Rb3CaHf3Zr3N13 (P1)
functional: ML-DFT-r2SCAN
hole mass: 1.7 m_e

Y2GaSbO7 (Imma)
functional: ML-r2SCAN+U
hole mass: 1.6 m_e